# Values estimated by a neural network (not first-principles results)

Crystal & Symmetry & Method & Result \\
\hline
RbCrGeSe$_3$ & P2$_1$/m & ML-r2SCAN+rVV10 & gap to the next-higher conduction band in the same spin channel 0.1 eV \\
Ba$_2$Ag$_4$SiN$_3$ & Cmcm & ML-r²SCAN & Debye-averaged speed of sound 2.2 km/s \\